Machine-learning estimates, not calculations

Fe(110) (Im-3m)/PtSn(10-10) (P6_3/mmc)
functional: ML-predicted r2SCAN+rVV10
interface separation energy: 2.67 J/m²

ZrPtGe(001) (Pnma)/Nb4O5(201) (P4_2/nmc)
functional: ML-predicted r2SCAN+rVV10
interface separation energy: 2.24 J/m²

GdScO3(100) (Pnma)/Cu3TaS4(110) (P-43m)
functional: ML-predicted r2SCAN+rVV10
interface separation energy: 1.03 J/m²

Ca(110) (Fm-3m)/NbC(100) (Fm-3m)
functional: ML-predicted r2SCAN+rVV10
interface separation energy: 1.33 J/m²

Al2O3(0001) (R-3c)/Li3Sb(111) (Fm-3m)
functional: ML-predicted r2SCAN+rVV10
interface separation energy: 2.47 J/m²

Pm-3m Pd3Sn(100) on P6/mmm YCo5(10-10)
functional: ML-predicted r2SCAN+rVV10
interface separation energy: 3.53 J/m²

LaCuO3(01-12) (R-3c)/Pd2Ge(10-10) (P-62m)
functional: ML-predicted r2SCAN+rVV10
interface separation energy: 2.67 J/m²

AuSn4(001) (Ccce)/CdCl2(0001) (R-3m)
functional: ML-predicted r2SCAN+rVV10
remark: this method failed a lab check: work of separation
interface separation energy: 0.23 J/m²

RbLaO2(0001) (R-3m)/SnTe(100) (Fm-3m)
functional: ML-predicted r2SCAN+rVV10
interface separation energy: 0.24 J/m²

R-3m PdCoO2(01-15) on Fddd TiSi2(010)
functional: ML-predicted r2SCAN+rVV10
interface separation energy: 3.36 J/m²

FeAl3Si2(110) (Pbcn)/TaNi3(010) (Pmmn)
functional: ML-predicted r2SCAN+rVV10
interface separation energy: 4.67 J/m²

Pm-3m ScRh3(111) on R-3m HgIn(01-12)
functional: ML-predicted r2SCAN+rVV10
interface separation energy: 2.71 J/m²